Surrogate-model predictions

Formula & System & Theory & E_bind (Na_Ga⁻¹ + V_Ga⁺¹ ⇌ (Na_Ga-V_Ga)⁰, positive if bound) [eV] \\
\hline
beta-gallium oxide & substitutional sodium on the gallium site neighboring a missing gallium atom & estimated HSE06 hybrid DFT & 1.79 \\